* amorphous hafnium zirconium titanium oxynitride (Hf$_{0.74}$Zr$_{0.14}$Ti$_{0.12}$O$_{1.607}$N$_{0.262}$): ML-r2SCAN+rVV10 (remark: a learned potential made the glass) average bond length 2.106 Å